Surrogate-model predictions

At the estimated HSE06 level, the Li_Al-C_Al associate in α-Al2O3 (space group R-3c) shows a complex binding energy (positive if bound) for (C_Al-Li_Al)^{2+} from C_Al^{+} + Li_Al^{+} of 1.34 eV.

According to estimated HSE06, the C_i-Sr_Zr associate in m-O2Zr has a complex binding energy (positive if bound) for Fermi energy at the conduction band edge of -0.49 eV.

According to surrogate HSE06, the K_i-B_Al associate in AlN (remark: shallow levels aren't counted) has a (2+/+) defect level above the top of the valence band of 0.23 eV.

At the ML-HSE06 level, F on O's site next to Sn on La's site in hexagonal La2O3 (space group P-3m1) shows a complex binding energy (positive if bound) for Fermi energy at the conduction band edge of 0.85 eV.

According to ML-predicted HSE06, the Cr_i-Ag_Si associate in Si has a complex binding energy (positive if bound) for Fermi energy at the conduction band edge of 1.63 eV.

At the ML-HSE06 level, the Sc_Si-O_C associate in 4H-CSi (space group P63mc) shows a complex binding energy (positive if bound) for (O_C-Sc_Si)^{-} from O_C^{0} + Sc_Si^{-} of 1.57 eV.

At the estimated HSE06 level, the Te_O-Mg_Zn associate in GaInO4Zn (space group P2/m) (compositionally ordered alloy) shows a complex binding energy (positive if bound) for (Mg_Zn-Te_O)^{2+} from Mg_Zn^{0} + Te_O^{2+} of 0.09 eV.

At the ML-estimated HSE06 level, the W_Hf-Na_Hf associate in zircon-type HfO4Si (remark: shallow levels aren't counted) shows a (4-/6-) defect level below the bottom of the conduction band of 0.13 eV.

According to ML-HSE06, the Re_Ce-B_Ce associate in ceria (CeO2) (remark: shallow levels aren't counted) has a (2-/3-) defect level above the top of the valence band of 3.43 eV.

According to ML-predicted HSE06, the V_Ga-Ba_Ga associate in GaN (remark: shallow levels aren't counted) has a (2+/+) defect level above the top of the valence band of 0.48 eV.

According to ML-predicted r²SCAN, interstitial Sb (Sb_i) diffusion in orthorhombic F3Y (space group Pnma) (1- charge state) has a migration barrier of 0.68 eV.

At the surrogate HSE06 level, the Li_i-Ga_i associate in β-Ga2O3 (space group C2/m) shows a complex binding energy (positive if bound) for (Ga_i-Li_i)^{2+} from Ga_i^{+} + Li_i^{+} of -0.13 eV.

According to estimated r²SCAN, Zn-vacancy-assisted migration of Zn-site Zr in TeZn (2- charge state) has a migration barrier of 1.55 eV.

According to ML-predicted HSE06, the Cl_i-La_Be associate in wurtzite BeO (space group P63mc) has a complex binding energy (positive if bound) for Fermi energy at the valence band edge of -1.06 eV.

According to estimated HSE06, the H_i-Fe_Si associate in alpha-quartz O2Si (remark: shallow levels aren't counted) has a (+/0) defect level above the top of the valence band of 0.88 eV.

At the ML-predicted HSE06 level, the Li_i-Na_Sn associate in alpha-OSn shows a complex binding energy (positive if bound) for (Na_Sn-Li_i)^{0} from Na_Sn^{-} + Li_i^{+} of 0.4 eV.